Estimated by a model fitted to DFT

hexagonal Zr3Al3C5(0001)/bcc W(111) stack
functional: ML-predicted r2SCAN+rVV10
work of separation (WoS): 3.26 J/m^2

cubic CoGa(110)/cubic HoTe(100) stack
functional: ML-predicted r2SCAN+rVV10
work of separation (WoS): 1.67 J/m^2

Pm-3m TbMg(100) on P63/mmc Ti(10-11)
functional: ML-predicted r2SCAN+rVV10
work of separation (WoS): 2.85 J/m^2

R-3m PtCoO2(0001) on I41md TaP(001)
functional: ML-predicted r2SCAN+rVV10
work of separation (WoS): 7.29 J/m^2